Estimated by a model fitted to DFT

Q: What does ML-estimated hybrid DFT (HSE06) give for B on Si's site next to Sn on Si's site in β-Si3N4 (P63/m) (remark: shallow levels aren't counted)?
A: The (1-/3-) thermodynamic transition level above the valence band edge is 4.69 eV.

Q: What does estimated hybrid DFT (HSE06) give for the Cd_{Zr}–La_{Hf} pair in ordered Hf0.5Zr0.5O2 (Pc, No. 7) (an ordered alloy) (remark: shallow levels aren't counted)?
A: The (1+/0) thermodynamic transition level above the valence band edge is 0.67 eV.

Q: What does ML-hybrid DFT (HSE06) give for Re on Al's site next to Sn on Al's site in wurtzite AlN (P63mc) (remark: shallow levels aren't counted)?
A: The (1+/0) thermodynamic transition level above the valence band edge is 3.92 eV.

Task: estimate the ML-estimated hybrid DFT (HSE06) result for interstitial Cu next to interstitial F in monoclinic ZrO2 (P21/c) (remark: shallow levels aren't counted).
Answer: (2+/1+) thermodynamic transition level above the valence band edge 1.03 eV

Task: estimate the surrogate hybrid DFT (HSE06) result for the Al_{Hf}–Fe_{Hf} pair in monoclinic hafnium oxide (P21/c, No. 14) (remark: shallow levels aren't counted).
Answer: (1-/2-) thermodynamic transition level above the valence band edge 1.54 eV

Q: What does ML-predicted hybrid DFT (HSE06) give for the Ag_{Al}–N_{i} pair in corundum (alumina) (remark: shallow levels aren't counted)?
A: The (1+/0) thermodynamic transition level above the valence band edge is 1.56 eV.

Q: What does surrogate hybrid DFT (HSE06) give for the P_{C}–Sb_{C} pair in diamond (carbon) (remark: shallow levels aren't counted)?
A: The (1+/0) thermodynamic transition level above the valence band edge is 3.44 eV.

Q: What does estimated hybrid DFT (HSE06) give for the As_{Si}–O_{Si} pair in 4H-silicon carbide (remark: shallow levels aren't counted)?
A: The (2+/1+) thermodynamic transition level above the valence band edge is 0.61 eV.

Task: estimate the ML-predicted hybrid DFT (HSE06) result for the Ag_{Ga}–P_{N} pair in α-gallium nitride (remark: shallow levels aren't counted).
Answer: (0/1-) thermodynamic transition level above the valence band edge 1.3 eV

Task: estimate the ML-predicted hybrid DFT (HSE06) result for the Cl_{N}–Cl_{N} pair in hexagonal boron nitride (remark: shallow levels aren't counted).
Answer: (1+/0) thermodynamic transition level above the valence band edge 3.71 eV

Task: estimate the ML-predicted hybrid DFT (HSE06) result for the C_{i}–H_{i} pair in sinoite (disilicon dinitride oxide) (remark: shallow levels aren't counted).
Answer: (1-/3-) thermodynamic transition level above the valence band edge 6.09 eV

Task: estimate the ML-predicted hybrid DFT (HSE06) result for the F_{As}–Sn_{Ga} pair in zinc-blende gallium arsenide (remark: shallow levels aren't counted).
Answer: (1+/1-) thermodynamic transition level above the valence band edge 0.95 eV

Q: What does surrogate hybrid DFT (HSE06) give for the Ag_{Si}–F_{O} pair in alpha-quartz silica (P3221, No. 154) (remark: shallow levels aren't counted)?
A: The (0/1-) thermodynamic transition level above the valence band edge is 2.12 eV.